Machine-learning estimates, not calculations

θ-Al2O3, nitrogen replacing an oxygen atom next to tungsten replacing an aluminum atom by surrogate HSE06 (remark: shallow levels aren't counted) -> transition level above valence band (+1/0) 3.75 eV
rock-salt MgO, As interstitial in the +1 charge state by surrogate r2SCAN -> migration enthalpy 0.76 eV
SiGe (F-43m), ruthenium migration by the interstitial mechanism, ordered zinc-blende, charge +1 by ML-estimated r2SCAN -> migration enthalpy 0.9 eV
wurtzite BeO, nearest-neighbour pair of a single C atom replacing O and substitutional Mg on the Be site by surrogate HSE06 -> charge-neutral pair binding energy 0.45 eV